Estimated by a model fitted to DFT

At the ML-predicted r²SCAN+rVV10 level, Fm-3m VH2(111) on Im-3m Li(100) shows a work of separation of 1.3 J/m².
At the ML-predicted r²SCAN+rVV10 level, P-3m1 Ni2In3(0001) on P21/m In6S7(001) (remark: this method failed a lab check: work of separation) shows a work of separation of 1.1 J/m².
At the ML-predicted r²SCAN+rVV10 level, P212121 BaSiO3(001) on P-3m1 CaMg2Sb2(10-11) shows a work of separation of 0.7 J/m².
According to ML-predicted r²SCAN+rVV10, orthorhombic Sb2Se3(100) deposited on 2H-AgAlO2(10-10) has a work of separation of 0.4 J/m².
At the ML-predicted r²SCAN+rVV10 level, orthorhombic KNbO3(010) deposited on fluorite-type HgF2(110) shows a work of separation of 1.6 J/m².
According to ML-predicted r²SCAN+rVV10, P4/mmm MnPt(101) on Fm-3m ZrO2(111) (remark: this method failed a lab check: work of separation) has a work of separation of 1.2 J/m².
At the ML-predicted r²SCAN+rVV10 level, B2 TiRe(100) deposited on cubic PbTe(111) (remark: this method failed a lab check: work of separation) shows a work of separation of 2.3 J/m².
At the ML-predicted r²SCAN+rVV10 level, cubic KMgF3(100) deposited on tetragonal HgI2(001) shows a work of separation of 0.2 J/m².
According to ML-predicted r²SCAN+rVV10, hexagonal NbN(10-11) deposited on orthorhombic Pt3Ge2(001) has a work of separation of 3.1 J/m².
At the ML-predicted r²SCAN+rVV10 level, trigonal CaMg2Sb2(0001) deposited on cubic TlBr(110) shows a work of separation of 0.6 J/m².
At the ML-predicted r²SCAN+rVV10 level, zinc-blende BeTe(110) deposited on half-Heusler YPtSb(110) shows a work of separation of 0.8 J/m².
At the ML-predicted r²SCAN+rVV10 level, hexagonal CdS(10-10) deposited on orthorhombic SnS(100) shows a work of separation of 0.4 J/m².